## Sb(0001)/Sr-terminated SrZrO3(101)
ML-r2SCAN+rVV10 with HSE06 band edges results
Schottky barrier to the conduction band: 3.15 eV